Predictions of a model fitted to DFT.

HgZnS2 (space group Pna21), (100) surface | ML-r²SCAN+rVV10 | tensile surface stress averaged over directions: 0.11 N/m
bismuth aluminum oxide Bi2Al8O15 (space group No. 2), (001) face | ML-r²SCAN | tensile surface stress averaged over directions: 0.78 N/m
calcium zinc sulfide Ca4ZnS5 (space group No. 166), (0001) face | ML-r²SCAN+rVV10 | tensile surface stress averaged over directions: -0.62 N/m
cobalt silver silicide CoAg3Si8 (space group No. 221), (111) face | ML-r²SCAN | tensile surface stress averaged over directions: 0.90 N/m